Estimated by a model fitted to DFT

Al incorporated on the Si sublattice adjacent to Zn incorporated on the Si sublattice (Al_Si–Zn_Si) in 4H-SiC was studied in surrogate HSE06, where its binding energy for Al_Si′ + Zn_Si′ ⇌ (Al_Si–Zn_Si)′′ (isolated defects minus complex) equals -0.32 eV.
Cl incorporated on the N sublattice adjacent to Ge incorporated on the Ga sublattice (Cl_N–Ge_Ga) in GaN was studied in ML-HSE06, where its binding energy for neutral defects (isolated defects minus complex) equals 0.55 eV.
Within ML-HSE06, N incorporated on the O sublattice adjacent to N incorporated on the O sublattice (N_O–N_O) in ferroelectric orthorhombic HfO₂ is found to have a binding energy for N_O• + N_O•• ⇌ (N_O–N_O)••• (isolated defects minus complex) of 3.03 eV.